Values estimated by a neural network for materials that may not exist (not calculations)

compound & symmetry & functional & remark & result \\
\hline
Sr0.5Pb0.5SnO3/La0.5Bi0.5InO3 on CaZrO3(001) & - & an ML model of a dielectric-dependent hybrid+SOC & this method failed a lab check & VBO (first layer − the second layer) -0.3 eV \\
Cr$_{2}$Pt$_{2}$C & P6$_{3}$/mmc & ML-r2SCAN & - & formation energy -0.1 eV atom⁻¹ \\
Mg$_{2}$Co$_{5}$PtB$_{2}$ & P4/mbm & ML-r2SCAN & - & estimated band-gap energy 0.0 eV \\
Cd$_{2}$SiTe$_{2}$Se$_{2}$ & C2 & ML-r²SCAN+rVV10 & - & m$_{e}$* 0.20 m_0 \\
In$_{0.75}$Ga$_{0.25}$As/In$_{0.5}$Ga$_{0.5}$As$_{0.875}$P$_{0.125}$ heterojunction, strained to InP (001) & - & ML-HSE06+SOC & this method failed a lab check & CBO (second layer − the first layer) 0.2 eV \\
AlPO$_{4}$(10−12)/Mo(110) interface & - & ML-r²SCAN+rVV10 with HSE06 band edges & - & n-type Schottky barrier height 2.8 eV \\
ZnRhCu$_{2}$ & I-4m2 & ML-r2SCAN & - & estimated band-gap energy 0.0 eV \\
CuSi$_{3}$Ni$_{5}$Pd$_{4}$Au$_{14}$ & P6$_{3}$/mcm & ML-r2SCAN & - & bulk modulus B 164 GPa \\
amorphous Zn$_{0.49}$Si$_{0.31}$Zr$_{0.2}$O$_{1.51}$ & - & ML-r²SCAN+rVV10 & a learned potential made the glass & Young's modulus of elasticity 92 GPa \\
Hf$_{2}$Cu/CdS(000-1) & - & ML-r2SCAN & - & specific interface energy γ$_{i}$ -0.9 J/m² \\
LaTiNbO$_{6}$ & P1 & ML-TASK & - & estimated band-gap energy 4.1 eV \\
Rh$_{2}$Sb/N-terminated diamond(100) & - & ML-r2SCAN & - & specific interface energy γ$_{i}$ 4.1 J/m² \\